Task: estimate the ML-HSE result for monoclinic GdMnFePb₄O₁₁ (space group Pc, #7).
Answer: predicted band gap Eg 1.0 eV

Task: estimate the ML-r2SCAN on a learned potential's paths result for magnesium vacancy hopping in tetragonal Sr₂NiMg₁₀ (space group I4/mmm, #139) (path: the easiest).
Answer: diffusion energy barrier 0.4 eV

Task: estimate the ML-QSGW result for monoclinic YSe₂ (space group C2/m, #12).
Answer: predicted band gap Eg 2.4 eV

Q: What does ML-r2SCAN with HSE06 band edges give for ZnS(110) contacted by CaGe (remark: this method failed a lab check)?
A: The Schottky barrier height for electrons is 0.8 eV.